{"formula": "AuNi4Zn", "sg": "Cmmm", "xc": "ML-r2SCAN", "reflectance (550 nm) [%]": 62}
{"formula": "Al14Zn2Ag7Sn4Ge9", "sg": "P6322", "xc": "ML-r2SCAN", "reflectance (550 nm) [%]": 65}
{"formula": "Y2Zn3In3 intermetallic", "sg": "Pmmm", "xc": "ML-r2SCAN", "reflectance (550 nm) [%]": 69}
{"formula": "Hf3Ni2ZrGa3 intermetallic", "sg": "P-62m", "xc": "ML-r2SCAN", "reflectance (550 nm) [%]": 51}
{"formula": "La2Pd5Zn4", "sg": "Fmmm", "xc": "ML-r2SCAN", "reflectance (550 nm) [%]": 52}
{"formula": "BaLa2In6", "sg": "P6/mmm", "xc": "ML-r2SCAN", "reflectance (550 nm) [%]": 51}
{"formula": "Ba9P12Pd2Ru4", "sg": "I-42m", "xc": "ML-r2SCAN", "reflectance (550 nm) [%]": 37}
{"formula": "Zn10InGa2Rh4 intermetallic", "sg": "R-3m", "xc": "ML-r2SCAN", "reflectance (550 nm) [%]": 51}